formula; symmetry; system; method; remark; result
a-Al–Sb–Te–S (16 at.% Al, 33 at.% Sb, 36 at.% Te and 15 at.% S); -; -; ML-r²SCAN+rVV10; a learned potential made the glass; mean nearest-neighbour bond distance 2.667 Å
monoclinic neodymium copper tungsten oxide (NdCuW2O8); P2/c, no. 13; 300 K; ML-r²SCAN; -; percentage of lattice thermal conductivity from wave-like tunnelling 30.0
trigonal La2O3(0001)/cubic Si(100); -; -; ML-r²SCAN+rVV10; -; interface dipole -2.04 eV
Ni(111)–VN(001) (rock salt type) interface; -; -; ML-r²SCAN+rVV10; -; interfacial separation 1.93 Å